crystal & space group & case & theory & remark & result \\
\hline
orthorhombic ZnIrLiO₄ & Imma, #74 & - & ML-r²SCAN shifted to the HSE06 gap & - & long-wavelength refractive index 2.50 \\
tetragonal Ti$_4$C$_5$ & I4/m & - & ML-r2SCAN meta-GGA & - & hyperbolic bandwidth 0.000 eV \\
trigonal Ba$_3$SeS$_2$ & P-3m1 & - & ML-r2SCAN meta-GGA & - & R (below E$_g$) 0.131 \\
triclinic SnSb$_2$Se$_5$ & P1 & - & ML-r²SCAN+rVV10 & - & cohesive energy (E$_{coh}$) 3.07 eV/atom \\
hexagonal Sc$_2$Co$_3$Ag & P6$_3$/mmc & - & ML-r2SCAN meta-GGA & - & C$_{13}$ 71 GPa \\
monoclinic Ca$_2$GeO$_4$ & P2$_1$/c & O vacancy, in the growth that favours it most & ML-r²SCAN with HSE06 band edges & further charges may be stable & E$_f$(q = +1, E$_F$ = E$_{VBM}$) -1.38 eV \\
hexagonal Sc$_3$Mg$_3$Ir$_2$Zn & P-62m & - & ML-r2SCAN meta-GGA & - & atomisation energy per atom including spin-orbit effects 3.98 eV/atom \\
Zn11H21AuCl4N2 & Cmc21 & - & ML-r²SCAN + SOC & - & conduction-band spin splitting Δ$_c$ 0.3 meV \\
tetragonal PtPdSb$_4$ & I4/mcm & - & ML-r2SCAN meta-GGA & - & reflectivity at 650 nm 61.9 % \\
amorphous In73Ga21Sn6 oxide & - & - & ML-r²SCAN with HSE06's shift & a learned potential made the glass; this method failed a lab check & optical constant n at 633 nm 2.096 \\
tetragonal GeO$_2$(110)/tetragonal SnF$_4$(001) interface & - & - & ML-r²SCAN+rVV10 & - & potential step due to the interface dipole -0.63 eV \\
monoclinic Cs$_4$MgCu$_2$GeWS$_9$ & Pm & - & ML-r²SCAN+rVV10 & - & predicted smallest direct gap 1.71 eV \\